Properties predicted by machine learning.

formula; symmetry; functional; distance to the next valence band [eV]
monoclinic C10H12IP3O6S; #11; ML-r2SCAN+rVV10; 0.01
Cs3Bi4S7Br3O12; R3; ML-r2SCAN+rVV10; 0.14
Cs(NH3)2I; C2/c; ML-r2SCAN+rVV10; 0.01
monoclinic AgCdAlSe3; #8; ML-r2SCAN+rVV10; 0.65
C13H9BrN2O2; Cm; ML-r2SCAN+rVV10; 0.03
monoclinic La2ScBiO6; #14; ML-r²SCAN; 0.04
monoclinic LaMoO4I; #7; ML-r²SCAN; 0.31
rhombohedral AcBr2F; #160; ML-r2SCAN+rVV10; 0.03
LaCuMo2O8; P-1; ML-r²SCAN; 0.46
trigonal Lu3SCl7; #156; ML-r2SCAN+rVV10; 0.00
monoclinic ordered V4Si0.5Ge0.5Se4S4; #5; ML-r²SCAN; 0.02
triclinic C10H24Br6Ga2Cs2; #2; ML-r2SCAN+rVV10; 0.01